Machine-learning estimates, not calculations

tetragonal MoO₂(101)/Mo₂B(211) interface / ML-estimated r²SCAN+rVV10 / work of separation 3.45 J/m²
ZrTe₂(0001)/GaAs(111)A interface / ML-estimated r²SCAN+rVV10 (remark: this method failed a lab check: work of separation) / work of separation 0.5 J/m²